# Predictions of a model fitted to DFT for known or invented materials (not calculations)

* Sc(HCdO₂)₃ (R3m): ML-r2SCAN+U and HSE06 maximum thickness-mode electromechanical coupling coefficient k_t² 4.52 %
* NaMnSiTe₄(TeH) (P2₁2₁2₁): ML-r2SCAN+U and HSE06 maximum thickness-mode electromechanical coupling coefficient k_t² 0.15 %
* Na₃WO₃N (Pmn2₁): ML-DFT-r2SCAN maximum thickness-mode electromechanical coupling coefficient k_t² 19.30 %
* AgMg₂GaSe₂Te₂ (Cm): ML-r2SCAN+rVV10 and r2SCAN maximum thickness-mode electromechanical coupling coefficient k_t² 1.29 %
* GaSbSe (Cm): ML-r2SCAN+rVV10 and r2SCAN maximum thickness-mode electromechanical coupling coefficient k_t² 5.42 %
* Ba₂ScGaS₅ (Cmc2₁): ML-r2SCAN+rVV10 and r2SCAN maximum thickness-mode electromechanical coupling coefficient k_t² 0.20 %
* BaSi₆N₈ (Imm2): ML-DFT-r2SCAN maximum thickness-mode electromechanical coupling coefficient k_t² 1.52 %
* potassium tetrafluoroaluminate (KAlF₄) (P-62m): ML-DFT-r2SCAN maximum thickness-mode electromechanical coupling coefficient k_t² 0.17 %
* CdCoTh(PO₄)₃ (R3c): ML-r2SCAN+U and HSE06 maximum thickness-mode electromechanical coupling coefficient k_t² 0.35 %
* Ag₄TiS₄ (I-42m): ML-r2SCAN+rVV10 and r2SCAN maximum thickness-mode electromechanical coupling coefficient k_t² 1.67 %
* CdMg3O4 (Ama2): ML-PBEsol+U maximum thickness-mode electromechanical coupling coefficient k_t² 10.55 %
* Pb₃Cu₃MoO₆(PO₄)₂ (P321): ML-DFT-r2SCAN maximum thickness-mode electromechanical coupling coefficient k_t² 1.07 %